Machine-learning estimates (not simulated directly).

- Ag3TaS4 (P-43m, no. 215), P at the S position: ML-HSE06 hybrid DFT (remark: further charges may be stable) acceptor ionization energy (0/-1) 1.0 eV
- CsSbH2Cl8 (P-1, no. 2), Si at the Sb position: ML-HSE06 hybrid DFT (remark: further charges may be stable) acceptor ionization energy (0/-1) 1.7 eV
- sillenite bismuth silicon oxide, Ni at the Bi position: ML-HSE06 hybrid DFT (remark: further charges may be stable) acceptor ionization energy (0/-1) 0.6 eV
- MgGeO3 (magnesium metagermanate) (Cmcm, no. 63), Cl at the O position: ML-r²SCAN with HSE06 band edges (remark: further charges may be stable) acceptor ionization energy (0/-1) 4.6 eV
- Zn2TeSe (P3m1), N on Se's site: ML-r²SCAN+rVV10 with HSE06 band edges (remark: further charges may be stable) acceptor ionization energy (0/-1) 0.1 eV
- Cs5NdMo4O16 (C2/c, no. 15), Nd antisite on the Mo site: ML-HSE06 hybrid DFT (remark: further charges may be stable; 4f levels left out) acceptor ionization energy (0/-1) 3.0 eV
- InNbO4 (indium niobate) (P2/c, no. 13), Ca at the In position: ML-r²SCAN with HSE06 band edges (remark: further charges may be stable) acceptor ionization energy (0/-1) 0.9 eV
- Lu2CdS4 thiospinel, S vacancy defect: ML-DD-RSH-CAM (remark: further charges may be stable) acceptor ionization energy (0/-1) 3.0 eV
- BaAg2GeSe4 (I222, no. 23), K at the Ba position: ML-HSE06 hybrid DFT (remark: further charges may be stable) acceptor ionization energy (0/-1) 0.0 eV
- RuSe2 (ruthenium diselenide) (Pnnm, no. 58), As at the Se position: ML-HSE06 hybrid DFT (remark: further charges may be stable) acceptor ionization energy (0/-1) 0.1 eV
- ScN (Fm-3m), Mg on Sc's site: ML-r²SCAN with HSE06 band edges (remark: further charges may be stable) acceptor ionization energy (0/-1) 0.0 eV
- Mg2CdZn2Te5 (I-4m2, no. 119), Sn at the Te position: ML-HSE06 hybrid DFT (remark: further charges may be stable) acceptor ionization energy (0/-1) 1.3 eV
- MgGeAs2 (I-42d), C on As's site: ML-HSE06 hybrid DFT (remark: further charges may be stable) acceptor ionization energy (0/-1) 0.0 eV
- ErOH (R-3m, no. 166), native O interstitial: ML-r²SCAN with HSE06 band edges (remark: further charges may be stable; 4f levels left out) acceptor ionization energy (0/-1) 1.8 eV
- Ge2MoN4 (P63/mmc, no. 194), Mg at the Mo position: ML-HSE06 hybrid DFT (remark: further charges may be stable) acceptor ionization energy (0/-1) 0.4 eV
- KNa2BO3 (Pmmn, no. 59), Cl at the O position: ML-DD-RSH-CAM (remark: further charges may be stable) acceptor ionization energy (0/-1) 6.5 eV
- L21 Fe2TiSi, Nb at the Si position: ML-r²SCAN with HSE06 band edges (remark: further charges may be stable) acceptor ionization energy (0/-1) 1.3 eV
- Sm2YRhO6 (P21/c, no. 14), Sm antisite on the Y site: ML-r²SCAN with HSE06 band edges (remark: further charges may be stable; 4f levels left out) acceptor ionization energy (0/-1) 3.1 eV
- C12H8Br2O4S2 (C2/c), C on Br's site: ML-HSE06 hybrid DFT (remark: further charges may be stable) acceptor ionization energy (0/-1) 1.9 eV
- SrSi2O2N2 (Pbcn, no. 60), vanadium at the Si position: ML-r²SCAN with HSE06 band edges (remark: further charges may be stable) acceptor ionization energy (0/-1) 3.7 eV
- ZnSO3·5H2O (P1), C on O's site: ML-HSE06 hybrid DFT (remark: further charges may be stable) acceptor ionization energy (0/-1) 3.2 eV
- orthorhombic scandium molybdate, Cr at the Sc position: ML-r²SCAN with HSE06 band edges (remark: further charges may be stable) acceptor ionization energy (0/-1) 4.6 eV
- KY3CuAgTe6 (Pnma, no. 62), native Te interstitial: ML-DD-RSH-CAM (remark: further charges may be stable) acceptor ionization energy (0/-1) 1.3 eV
- SnTe (tin telluride) (Pnma, no. 62), Mg at the Sn position: ML-r²SCAN+rVV10 with HSE06 band edges (remark: further charges may be stable) acceptor ionization energy (0/-1) 0.7 eV
- MgZn2O3 (Imm2, no. 44), N at the O position: ML-r²SCAN with HSE06 band edges (remark: further charges may be stable) acceptor ionization energy (0/-1) 2.2 eV
- BaSi4O9 (P321), Rb on Ba's site: ML-r²SCAN with HSE06 band edges (remark: further charges may be stable) acceptor ionization energy (0/-1) 1.4 eV
- Ag3PSe4 (Pmn21), As on Se's site: ML-r²SCAN with HSE06 band edges (remark: further charges may be stable) acceptor ionization energy (0/-1) 0.6 eV
- Mg14Cd7SiSe24 (Fdd2, no. 43), native Mg interstitial: ML-r²SCAN with HSE06 band edges (remark: further charges may be stable) acceptor ionization energy (0/-1) 2.3 eV
- ThNBr (P4/nmm), Nb on Th's site: ML-HSE06 hybrid DFT (remark: further charges may be stable) acceptor ionization energy (0/-1) 3.3 eV
- cubic zinc peroxide, interstitial H atom: ML-r²SCAN with HSE06 band edges (remark: further charges may be stable) acceptor ionization energy (0/-1) 1.0 eV
- Ni3GeO8 (R-3m, no. 166), C at the O position: ML-r²SCAN with HSE06 band edges (remark: further charges may be stable) acceptor ionization energy (0/-1) 2.0 eV
- Cd2ZnSe2S (Cmc21), Pd on Se's site: ML-DD-RSH-CAM (remark: further charges may be stable) acceptor ionization energy (0/-1) 2.1 eV